Task: estimate the ML-r2SCAN+rVV10 result for CsKAg2Te2 [P1].
Answer: E_form -0.7 eV/atom

Q: What does ML-r2SCAN give for Sr4GaFe3O12 [Im-3m, cubic]?
A: The E_form is -2.3 eV/atom.

Task: estimate the ML-r2SCAN result for Y3Sc2Mn6RhS19 [P2, monoclinic].
Answer: E_form -1.4 eV/atom

Q: What does ML-r2SCAN+rVV10 give for Ti2O3(SeO4) [I4/mcm]?
A: The E_form is -2.2 eV/atom.

Task: estimate the ML-r2SCAN+rVV10 result for Ga2GePo [I-42d].
Answer: E_form -0.1 eV/atom

Task: estimate the ML-r2SCAN result for La6Ni5Ag3MoRh [P4/mmm, tetragonal].
Answer: E_form -0.2 eV/atom

Q: What does ML-HSE06 give for Nb3CuC2S2 [P3m1, trigonal]?
A: The E_form is -0.8 eV/atom.

Q: What does ML-r2SCAN give for Ra4AuSn11O16 [P1]?
A: The E_form is -1.7 eV/atom.